orthorhombic Hf₄Ti₃O(110) slab in Cmmm, no. 65 | ML-r2SCAN meta-GGA | surface energy σ 2.07 J m⁻²
Zr₂Cu/AlSb(001) | ML-r2SCAN meta-GGA | specific interface energy γ_i -0.07 J m⁻²
Cr(110)/matlockite-structured LaOCl(001) stack | ML-r2SCAN+rVV10 with HSE06 band edges | E_c − E_F at the interface 1.39 eV
rhombohedral Zn₄Ga₅Al₃O₁₆ in R3m, no. 160 | ML-HSE06 hybrid DFT | electronic contribution to the dielectric constant 3.44